Properties predicted by machine learning for real and hypothetical materials (not calculations).

Task: estimate the ML-RPBE result for a (022̄1)-oriented La₂AuAl₃ surface in R3̄m.
Answer: RPBE-calculated sulfur adsorption energy ΔE_S* -2.60 eV

Q: What does ML-r2SCAN meta-GGA give for the H-terminated diamond(001)–LaRh₃ interface?
A: The interface energy E_int is 1.33 J m⁻².